Surrogate-model predictions

Ge, substitutional Co on the Ge sublattice diffusing with a Ge vacancy with charge +1, diamond-cubic by ML-predicted HSE06 => activation energy for migration 1.11 eV
Hf0.5Zr0.5O2 in hafnia's polar orthorhombic form, with Hf and Zr in alternate (001) planes, W at a site normally held by Hf with substitutional Ta on the Hf site as its nearest neighbour by ML-HSE06 => energy released by the reaction Ta_Hf(+1) + W_Hf(0) → Ta_Hf–W_Hf(+1) 0.14 eV